Values estimated by a neural network for possibly hypothetical materials (not calculations).

* Pt₄Zn₃Y₈ (No. 162): ML-r²SCAN plasma frequency 2.61 eV
* Mo₂HfO₈ (No. 12): ML-r2SCAN+rVV10 (remark: without LO-TO splitting) highest zone-center phonon frequency 1003 cm⁻¹
* UCuO₂Cl₄ (No. 2): ML-r²SCAN electronic permittivity by r2SCAN 3.78
* HfZr3Zn8 (F-43m): ML-r²SCAN plasma frequency 3.13 eV
* MoSi₂ (101) with a CuPd (110) overlayer: ML-r2SCAN+rVV10 (remark: this method failed a lab check) work of separation 3.79 J/m²
* In₁₀Be₅Ge₅H₈N₁₂(13-3) (No. 9): ML-r²SCAN ionization potential 4.40 eV
* silicon scandium aluminum oxynitride glass (Si₀.₄₄Sc₀.₃₁Al₀.₂₅O₁.₁₄₇N₀.₃₈₂): ML-r²SCAN (remark: a learned potential made the glass) formation energy -2.69 eV/atom
* Sc₂Ra₃S₆ (No. 139): ML-r²SCAN static dielectric constant 16.3
* Hf₂Ca₃O₇ (No. 36): ML-r²SCAN mean electron effective mass 0.88 electron masses
* Fe₀.₆₉Mo₀.₁₇Nb₀.₀₉Ta₀.₀₅ glass: ML-r²SCAN (remark: a learned potential made the glass) formation energy 0.21 eV/atom
* Er2Hg (Pnma), (210) surface: ML-r2SCAN+rVV10 work function 3.69 eV
* La₀.₇₄Si₀.₂₆ glass: ML-r²SCAN (remark: a learned potential made the glass) density 5.86 g/cm³
* SnUNa₂Te₄ (No. 10): ML-r2SCAN+rVV10 hole mass 0.88 m_e
* HfPt₃ contact on AlGaN₂ (10-10): ML-r²SCAN interface energy 1.77 J/m²
* Ga₂Zn₂Mg₅Ca₁₃ (No. 15): ML-r²SCAN estimated band gap 0.00 eV
* SnCu₂Ca₂ (No. 65): ML-r²SCAN formation energy -0.35 eV per atom